## Li2InGaTe4 (I-4)
ML-DD-r2SCANH with spin-orbit coupling results
excess of the least direct gap over the band gap by DD-r2SCANH: 0.138 eV

## Cd(0001) on LaOCl(001) (matlockite structure)
ML-r2SCAN+rVV10 results
remark: this method failed a lab check
work of adhesion (at most twice the metal's surface energy): 0.291 J/m²

## Np2O3Cl4 (P-1)
ML-r2SCAN+rVV10 results
estimated least direct gap: 0.92 eV

## TiRh5Al2 (I4/mmm)
ML-DFT-r2SCAN results
daylight through a 10 nm film: 11.9 %

## LaGa5SnSb2Te3 (I-42m)
ML-r2SCAN+rVV10 results
density: 5.78 g/cm³

## Sr2Pd4SnHg3 (Fmmm)
ML-DFT-r2SCAN results
absorption of a small sphere in water (700 to 1350 nm): 5.24 μm²/μm³

## Sr8PdPt3Ir4O32 (Pmm2)
ML-DFT-r2SCAN results
size of the spin polarisation at Fermi level: 7.1 %

## Co2CdGeS4 (I-42m)
ML-DFT-r2SCAN results
hole polaron binding: 20.7 meV